Se3Sn in Pm-3n, (110) surface by ML-r2SCAN meta-GGA → work function Φ 5.0 eV
RhBa2AsO6 in Fm-3m by ML-r2SCAN meta-GGA → estimated electronic band gap 0.0 eV
ZrBa4As4 in P4_2/nmc by ML-r²SCAN+rVV10 → estimated electronic band gap 1.1 eV
dicalcium hexaborate in P-1 by ML-GGA-PBEsol → shear modulus μ 45 GPa
RuHgCa2(10-10) slab in P6_3/mmc by ML-r2SCAN meta-GGA → work function Φ 2.7 eV
TiN(100) [Fm-3m]/InGaO3(0001) [P6_3/mmc] by ML-r²SCAN+rVV10 with HSE06 band edges (remark: this method failed a lab check) → electron injection barrier -0.4 eV
amorphous Ba53Sc47 oxynitride with 18% N by ML-r2SCAN meta-GGA (remark: a learned potential made the glass) → static dielectric constant 18
double-layer NbNiTe5 by ML-r²SCAN+rVV10 (remark: this method failed a lab check) → reversible work of separation per unit interface area 0.35 J/m^2
Ti3Co9Si16B2O50 in P1 by ML-HSE06 hybrid DFT → estimated electronic band gap 3.0 eV
ZnxMg1−xTe (x = 0.3125)/InAs1−xSbx (x = 0.0625) heterostructure, coherently strained to (001)-oriented Cd0.125Mg0.875Te by ML-HSE06 with spin–orbit coupling (remark: this method failed a lab check) → CBO (InAs0.9375Sb0.0625 − Zn0.3125Mg0.6875Te) -1.6 eV
Fe6Mn9Si4O35(11-20) slab in P-6 by ML-r²SCAN+U+rVV10 → valence band maximum below the vacuum level 7.0 eV
SiGe(001) covered by LaOs2 by ML-r2SCAN meta-GGA → interfacial energy per unit area (γ_int) -0.9 J/m^2
RbDyO2(0001) [R-3m]/4H SiC(11-20) heterojunction by ML-r²SCAN+rVV10 with HSE06 band edges (remark: 4f levels left out) → VBO (RbDyO2 − SiC) 1.5 eV
CuK15Si16O16N16 in P1 by ML-r2SCAN meta-GGA → electron band mass 0.6 m₀
InScMgSe3 in Cmcm by ML-r²SCAN+rVV10 → electron band mass 0.9 m₀
amorphous zinc-germanium-tellurium-selenium (20 at.% Zn, 26 at.% Ge, 41 at.% Te and 13 at.% Se) by ML-r²SCAN+rVV10 (remark: a learned potential made the glass) → ρ 5.2 g cm⁻³